Estimates, from a fitted model

For each compound: ML-estimated enthalpy of formation [eV/atom]; ML-estimated linear thermal expansion coefficient [10⁻⁶ K⁻¹]; ML-estimated thermal conductivity [W/(m K)]; ML-estimated atomic volume [Å³]; ML-estimated melting point [kelvin]
Ag3H2C5N3O5: -0.41 23.3 1.2 12.2 560
Cs2NiO2: -1.3 25.9 1.3 27 1000
La0.95Pr0.05CoO2.985: -2.6 10.9 4.3 11.2 2000
Al3Ru2 (Pbcn): -0.69 10.0 43 13.7 1900
MnSi4: -0.19 9.7 11 13.4 1400
Mo1.52Pt1.48: -0.29 6.9 38 15.0 2300
Fe2F3: -2.3 13.7 3.3 12.1 1300
CrZn5O8: -1.8 9.6 3.3 12.3 1400
LaSc3: -0.10 10.2 10 28 1500
K5La3F14: -3.8 24.1 2.0 16.7 1200
PrCrO2: -2.7 10.5 4.4 13.9 2000
Y2Mg12Al33: -0.12 18.2 43 18.8 1000
AlNCl4O2: -1.1 28.0 1.7 23 330
Al0.5Ga0.5Ir: -0.72 9.9 51 13.4 1900
Gd3YO6: -3.8 8.7 4.9 15.5 2500
Cs9RbMg3H16: -0.33 26.1 1.2 25 690
PrHf2N6 (C2/m): -1.3 8.4 7.3 11.8 2100
Ag0.43Ge0.57: 0.08 17.8 20 18.7 660
H4MgO4P2: -1.6 19.9 2.6 11.9 580
Eu3ClO4: -3.3 11.3 3.8 16.2 2000
Cd(SbS3)2: -0.32 13.3 1.6 23 860
Cr2Ge5: -0.02 17.4 7.1 15.1 1100
As12O: -0.07 14.4 1.8 24 690
rubidium magnesium hydride: -0.35 20.5 4.8 14.4 880